Machine-learning estimates, not calculations

- Imm2 Cu$_{2}$SnTe$_{3}$(101)/I4/mmm NbPd$_{3}$(101) interface: ML-predicted r²SCAN+rVV10 interface separation energy 2.95 J/m²